Surrogate-model predictions

According to ML-HSE06 hybrid DFT, the Si_O-Na_Zr associate in ordered Hf₀.₅Zr₀.₅O₂ (Pc) (an ordered alloy) (remark: shallow levels aren't counted) has an E(−4/−5) - E_VBM of 4.19 eV.
According to ML-predicted HSE06 hybrid DFT, interstitial Li next to interstitial Li in wurtzite AlN (P63mc) has a pairing energy (positive = bound) for neutral defects of 1.63 eV.
According to estimated HSE06 hybrid DFT, the N_Si-Ga_C associate in 3C-CSi (F4̄3m) has a pairing energy (positive = bound) for Ga_C⁻¹ + N_Si⁺¹ → (Ga_C-N_Si)⁰ of 2.38 eV.
According to ML-HSE06 hybrid DFT, a vacancy of O next to interstitial Li in alpha-quartz SiO2 (P3221) (remark: shallow levels aren't counted) has an E(0/−1) - E_VBM of 6.63 eV.
At the ML-HSE06 hybrid DFT level, Al on Si's site next to interstitial vanadium (V, which isn't a vacancy) in Si2N2O (Cmc21) shows a pairing energy (positive = bound) for Al_Si⁰ + vanadiumᵢ⁺² → (Al_Si-vanadiumᵢ)⁺² of 2.44 eV.
According to ML-HSE06 hybrid DFT, the Coᵢ-Si_Al associate in alpha-Al₂O₃ (R3̄c) (remark: shallow levels aren't counted) has an E(−1/−2) - E_VBM of 7.18 eV.
At the surrogate HSE06 hybrid DFT level, the Ti_Hf-Nb_Hf associate in monoclinic HfO₂ (P2₁/c) shows a pairing energy (positive = bound) for Nb_Hf⁺¹ + Ti_Hf⁻¹ → (Nb_Hf-Ti_Hf)⁰ of 0.34 eV.
At the ML-estimated HSE06 hybrid DFT level, the Sb_Zr-Ca_Zr associate in baddeleyite (O₂Zr) shows a pairing energy (positive = bound) for Ca_Zr⁰ + Sb_Zr⁺¹ → (Ca_Zr-Sb_Zr)⁺¹ of 0.35 eV.
At the ML-estimated HSE06 hybrid DFT level, the Te_As-Ta_Ga associate in zinc-blende AsGa (remark: shallow levels aren't counted) shows an E(+3/+2) - E_VBM of 0.13 eV.
At the ML-predicted HSE06 hybrid DFT level, the Mg_Si-In_Zr associate in zircon-type O₄SiZr (remark: shallow levels aren't counted) shows an E(+1/0) - E_VBM of 0.47 eV.
At the ML-predicted HSE06 hybrid DFT level, diffusion of interstitial platinum in CdTe (F4̄3m) (zinc-blende, q=+2) shows a migration barrier of 0.87 eV.
According to estimated HSE06 hybrid DFT, the Cuᵢ-P_Si associate in diamond cubic Si has a pairing energy (positive = bound) for neutral defects of 0.45 eV.
At the surrogate r2SCAN meta-GGA level, diffusion of the Pt_Si-V_Si complex in CoSi₂ (Fm3̄m) (fluorite-type) shows a migration barrier of 1.97 eV.
According to ML-predicted HSE06 hybrid DFT, diffusion of the C_O-V_O complex in In₂O₃ (Ia3̄) (bixbyite, q=0) has a migration barrier of 1.94 eV.
At the ML-predicted HSE06 hybrid DFT level, the Sc_Si-Lu_Si associate in beta-N₄Si₃ (remark: shallow levels aren't counted) shows an E(+1/0) - E_VBM of 0.23 eV.
At the estimated HSE06 hybrid DFT level, N on O's site next to Zn on Y's site in cubic Y2O3 (Ia-3) shows a pairing energy (positive = bound) for neutral defects of 1.87 eV.
According to ML-estimated HSE06 hybrid DFT, the S_O-Ba_Ga associate in beta-Ga₂O₃ has a pairing energy (positive = bound) for Ba_Ga⁻¹ + S_O⁰ → (Ba_Ga-S_O)⁻¹ of 0.06 eV.
According to ML-predicted HSE06 hybrid DFT, the Y_Ga-Si_N associate in wurtzite GaN has a pairing energy (positive = bound) for Fermi energy at the valence band edge of 1.07 eV.
At the estimated HSE06 hybrid DFT level, diffusion of interstitial palladium in SeZn (F4̄3m) (zinc-blende, q=0) shows a migration barrier of 0.4 eV.
At the ML-predicted r2SCAN meta-GGA level, diffusion of interstitial vanadium in AlAs (F4̄3m) (zinc-blende, q=+3) shows a migration barrier of 1.44 eV.
According to ML-predicted HSE06 hybrid DFT, the Beᵢ-As_Ge associate in zinc-blende Si₀.₅Ge₀.₅ (an ordered alloy) has a pairing energy (positive = bound) for neutral defects of 0.22 eV.
According to surrogate HSE06 hybrid DFT, C on Hf's site next to Sc on Si's site in HfSiO4 (I41/amd) has a pairing energy (positive = bound) for C_Hf⁺¹ + Sc_Si⁰ → (C_Hf-Sc_Si)⁺¹ of 1.69 eV.
At the surrogate HSE06 hybrid DFT level, the P_La-C_O associate in hexagonal La₂O₃ shows a pairing energy (positive = bound) for C_O⁻² + P_La⁻² → (C_O-P_La)⁻⁴ of 0.96 eV.
At the ML-estimated HSE06 hybrid DFT level, the Sb_Ti-Li_Ti associate in anatase O₂Ti shows a pairing energy (positive = bound) for Fermi energy at the conduction band edge of 0.4 eV.
According to ML-predicted HSE06 hybrid DFT, the P_O-Na_Mg associate in B1 MgO (remark: shallow levels aren't counted) has an E(+5/+4) - E_VBM of 0.05 eV.
According to estimated HSE06 hybrid DFT, the Sc_Ca-Be_Ca associate in CaF₂ (Fm3̄m) has a pairing energy (positive = bound) for Be_Ca⁺¹ + Sc_Ca⁺¹ → (Be_Ca-Sc_Ca)⁺² of 0.01 eV.
At the estimated HSE06 hybrid DFT level, the Nb_Sn-Na_Sn associate in rutile O₂Sn (P4₂/mnm) shows a pairing energy (positive = bound) for Na_Sn⁻² + Nb_Sn⁺¹ → (Na_Sn-Nb_Sn)⁻¹ of 1.62 eV.